trigonal CaF₁₇Si₃V₄ (P3̄) was studied in ML-HSE06, where its electronic zero-frequency reflectivity R(0) equals 0.0418.
tetragonal Ba₃O₅Zn₂ (P4/mmm) was studied in ML-HSE06, where its electronic zero-frequency reflectivity R(0) equals 0.109.
Within ML-HSE06, Ba4AsPO (I4mm) is found to have an electronic zero-frequency reflectivity R(0) of 0.203.
Within ML-HSE06, triclinic C₂CsN₇O₆ (P1̄) is found to have an electronic zero-frequency reflectivity R(0) of 0.0466.
Within ML-r2SCAN and HSE06, orthorhombic InLa₃O₆ (Cmc2₁) is found to have an electronic zero-frequency reflectivity R(0) of 0.110.
Within ML-HSE06, triclinic Ge₆HfK₂O₁₅ (P1̄) is found to have an electronic zero-frequency reflectivity R(0) of 0.0665.
rhombohedral SSb₂Te₂ (R3m) was studied in ML-r2SCAN and r2SCAN+rVV10, where its electronic zero-frequency reflectivity R(0) equals 0.460.
Within ML-HSE06, trigonal BaIrO₆W (P312) is found to have an electronic zero-frequency reflectivity R(0) of 0.133.
Within ML-r2SCAN+U and HSE06, NiSc2O4 (Imma) is found to have an electronic zero-frequency reflectivity R(0) of 0.113.
Within ML-HSE06, monoclinic O₄SnTa (C2) is found to have an electronic zero-frequency reflectivity R(0) of 0.146.
Within ML-r2SCAN and r2SCAN+rVV10, BiMgO2Cl (P21/m) is found to have an electronic zero-frequency reflectivity R(0) of 0.104.
Within ML-HSE06, rhombohedral B₂Ba₂MnO₆ (R3m) is found to have an electronic zero-frequency reflectivity R(0) of 0.081.
monoclinic cesium lithium chromate (CsLiCrO₄) (P2₁/c) was studied in ML-r²SCAN, where its electronic zero-frequency reflectivity R(0) equals 0.0631.
LiTlCo3Pt3O12 (F222) was studied in ML-HSE06, where its electronic zero-frequency reflectivity R(0) equals 0.222.
Within ML-HSE06, monoclinic F₆MnW (C2) is found to have an electronic zero-frequency reflectivity R(0) of 0.0440.
Within ML-HSE06, trigonal NaO₆ScSe₂ (P3̄) is found to have an electronic zero-frequency reflectivity R(0) of 0.073.